ML-r2SCAN gives amorphous As43Ta36La21 oxide (remark: a learned potential made the glass) a form. energy of -2.69 eV per atom.
ML-r2SCAN predicts that amorphous Si0.52Mg0.26Ta0.11Ti0.11O1.8 (remark: a learned potential made the glass) has a form. energy of -2.95 eV per atom.